{"formula": "AuGa", "sg": "P4/mmm", "case": "(100) surface", "xc": "an ML model of the study of adsorption in HSE06+D4 (starting from r2SCAN's structures)", "adsorption energy of H by HSE06+D4 [eV]": 0.1}
{"formula": "Sc5Ru19P12", "sg": "P-62m", "case": "(10-10) surface", "xc": "an ML model of the study of adsorption in HSE06+D4 (starting from r2SCAN+rVV10's structures)", "adsorption energy of CO by HSE06+D4 [eV]": -2.6}
{"formula": "Ba3Ru4O12", "sg": "Im-3", "case": "(100) surface", "xc": "ML-DFT (r2SCAN)", "adsorption energy of H by r2SCAN [eV]": -1.1}
{"formula": "YCo3SB", "sg": "P6/mmm", "case": "(0001) surface", "xc": "ML-DFT (r2SCAN)", "adsorption energy of S by r2SCAN [eV]": -2.7}